| formula | space group | case | method | result |
|---|---|---|---|---|
| non-crystalline Ge8As51Te41 (at.%) | - | - | an ML model of a learned potential | mass density 5.14 g/cc |
| hexagonal K6MnO4 (potassium manganese oxide) | #186 | - | ML-r2SCAN+rVV10 and HSE06 | εs 8.3 |
| monoclinic intermetallic Ni3GaAl2 | #11 | - | ML-r²SCAN | ΔEf -0.53 eV atom⁻¹ |
| hexagonal Ga7Mg12LaCa4Ge2 | #187 | (11-20) facet | ML-r²SCAN | work function 3.30 eV |